| Crystal | Space group | Functional | Result |
|---|---|---|---|
| CsLa(CO3)2 | C2/c | ML-r²SCAN shifted to the HSE06 gap | estimated blueshift of the absorption onset from the bandgap 0.389 eV |
| ZrFeNiP2 | I-4m2 | ML-r2SCAN | E 251 GPa |